Al1 Ga3 O48 Y28(1$\bar{1}$1) in P$\bar{1}$, No. 2 by ML-r2SCAN -> E$_{surf}$ 1.09 J/m^2
tetragonal KN$_{3}$(100)/rhombohedral RbTbS$_{2}$(10$\bar{1}$4) by ML-r2SCAN+rVV10 with HSE06 band edges (remark: 4f levels left out) -> hole barrier from the film into the substrate -1.31 eV
KNa2Ta2NbO6F6 in Pc, (010) surface by ML-r2SCAN -> ionisation energy 6.08 eV
Ca1 Mg3 Sr2 in P4/mmm, No. 123 by ML-r2SCAN (remark: without LO-TO splitting) -> ω$_{max}$(Γ) 204 cm^-1
Cu1 O3 Sc4 Se9 Ta4(120) in Amm2, No. 38 by ML-r2SCAN -> electron work function 4.45 eV
Bi1 Mg1 O5 V1 in P2$_{1}$/c, No. 14, Zn on the Mg site by ML-r2SCAN with HSE06 band edges (remark: further charges may be stable) -> donor level (+/0) above E$_{v}$ 0.68 eV
Ca2 In1 La1 O1 in P4/mmm, No. 123 by ML-HSE06 -> estimated band gap 0.00 eV
AlAu electrode on a-ZrO$_{2}$ by ML-r2SCAN (remark: a learned potential made the glass; this method failed a lab check) -> metal gate effective work function 3.82 eV